Calculated results with some random noise added

- wurtzite ZnO [P6_3mc], Li-Li pair (Li_Zn–Li_Zn): approximate HSE06 (remark: Li_Zn probably holds its hole too weakly here) E_bind (> 0 is attractive) for Fermi level at the conduction band minimum -0.33 eV
- alpha-quartz SiO2, P-vacancy pair (P_Si–Va_O): approximate HSE06 E_bind (> 0 is attractive) for P_Si[-1] + Va_O[0] → (P_Si–Va_O)[-1] 0.88 eV
- monoclinic Ga2O3, Hf-Zn pair (Hf_Ga–Zn_Ga): approximate HSE06 E_bind (> 0 is attractive) for Hf_Ga[+1] + Zn_Ga[-1] → (Hf_Ga–Zn_Ga)[0] 0.85 eV
- h-BN [P6_3/mmc], B-O pair (B_N–O_N): approximate HSE06 E_bind (> 0 is attractive) for Fermi level in the middle of the gap 0.99 eV
- hexagonal La2O3 [P-3m1], Al-Sr pair (Al_La–Sr_La): approximate HSE06 E_bind (> 0 is attractive) for neutral defects 0.31 eV
- monoclinic HfO2, Al-Ti pair (Al_Hf–Ti_Hf): approximate HSE06 E_bind (> 0 is attractive) for Fermi level in the middle of the gap 0.23 eV
- cubic Sc2O3 [Ia-3], Zr on Sc's site next to a vacancy of O: approximate HSE06 E_bind (> 0 is attractive) for Zr_Sc[+1] + Va_O[0] → (Zr_Sc–Va_O)[+1] 0.52 eV
- wurtzite GaN, Si-Zn pair (Si_Ga–Zn_Ga): approximate HSE06 E_bind (> 0 is attractive) for neutral defects 3.32 eV